In place of calculations or measurements, all entries below give a machine-learned model's estimate of what the named method would yield. Some random noise has been added.

The ML-predicted r2SCAN meta-GGA result for the best-site segregation energy (interface minus semiconductor interior) of an interstitial Co atom at the junction of V3Ge (relaxed from COD 1538974) and Ge(110) (remark: an idealized interface) is about -2.5 eV.
The predicted bulk-to-interface segregation energy for Zn on a host lattice site at the junction of Sc5Si3 (Mn5Si3 type) and Si(111) (remark: an idealized interface), using ML-predicted r2SCAN meta-GGA, is -1.34 eV.
The entry for Te substituting for Ge at the buried interface of Ru-covered Ge(111) (remark: an idealized interface) records the ML-predicted r2SCAN meta-GGA segregation energy as -2.34 eV.
Q: What is the ML-predicted r2SCAN meta-GGA segregation energy (final minus initial energy as the dopant leaves the semiconductor interior for the best interface site) for the Pt interstitial at the interface between a-Al0.6Hf0.4O1.7 and SiGe(100) (remark: an idealized interface; a learned potential made the glass)? A: -0.3 eV.
The ML-predicted r2SCAN meta-GGA data give the segregation energy per atom (most stable interface position minus a position inside the semiconductor) for an interface between MoSi2 (MoSi2 type) and Ge(110) containing an interstitial Co atom (remark: an idealized interface) as -2.16 eV.
For the bulk-to-interface transfer energy (dopant energy at the best interface site minus that in the semiconductor) of the Mn interstitial at the interface that Si(100) forms with Ta2B (remark: an idealized interface), ML-predicted r2SCAN meta-GGA yields about -2.3 eV.
Here the segregation energy (minimum dopant energy over interface sites minus its energy within the semiconductor) for one Na atom in an interstitial position at the interface that Si(110) forms with Sb (remark: an idealized interface) is given by ML-predicted r2SCAN meta-GGA as -2.63 eV.
Turning to TaGe2 on Ge(110) with substitutional Si on the Ge site at the interface (remark: an idealized interface), the ML-predicted r2SCAN meta-GGA best-site segregation energy amounts to -0.3 eV.
Going by ML-predicted r2SCAN meta-GGA, the segregation energy (final minus initial energy as the dopant leaves the semiconductor interior for the best interface site) for one As atom in place of a host Si atom at the ZrW2 (relaxed from COD 1540828)/Si(100) interface (remark: an idealized interface) should be about -0.64 eV.
Checked the ML-predicted r2SCAN meta-GGA segregation energy (energy change on moving the dopant from inside the semiconductor to its most stable interface site) for substitutional Al at an interface site in the HfRh3 (relaxed from COD 1537856)/Si(111) stack (remark: an idealized interface) and got -1.3 eV.
The value we adopt for the ML-predicted r2SCAN meta-GGA bulk-to-interface transfer energy (dopant energy at the best interface site minus that in the semiconductor) of a single Na interstitial in the interfacial region of HfGe (FeB type)/Si(111) (remark: an idealized interface) is -0.2 eV.
Based on ML-predicted r2SCAN meta-GGA, the interfacial segregation energy (energy at the preferred interface site, taking the semiconductor interior as zero) for interstitial Li at the boundary between Si(100) and a film of Co (remark: an idealized interface) is estimated at -0.6 eV.
The ML-predicted r2SCAN meta-GGA data give the dopant segregation energy for Cu at an interstitial site in the interfacial region of a-HfTiO4/Si(100) (remark: an idealized interface; a learned potential made the glass) as -0.1 eV.
If ML-predicted r2SCAN meta-GGA is used for the HfGe/Si(100) heterointerface hosting Mn at an interstitial site (remark: an idealized interface), the resulting energy of segregation (dopant at the optimal interface site minus dopant in the semiconductor) is -3.0 eV.
The ML-predicted r2SCAN meta-GGA data give the minimum segregation energy (interface minus semiconductor interior, at the most favourable site) for the Pd_i defect located at the Ge(111)/NiGe boundary (remark: an idealized interface) as -1.6 eV.
Applied to an extra Hf atom between lattice sites placed at the Ti5Sn3-on-Si(100) interface (remark: an idealized interface), ML-predicted r2SCAN meta-GGA gives the solute segregation energy (energy with the dopant at its preferred interface site less that with it in the semiconductor) as -3.00 eV.
Result for the YIn3/Ge(111) heterointerface hosting a single Ru interstitial (remark: an idealized interface), ML-predicted r2SCAN meta-GGA level, best-site segregation energy: about -2.5 eV.
For reference, the ML-predicted r2SCAN meta-GGA segregation energy (energy change on moving the dopant from inside the semiconductor to its most stable interface site) for substitutional Be on the Si site at the boundary between Si(100) and a film of LaZn4 (remark: an idealized interface) is -1.75 eV.
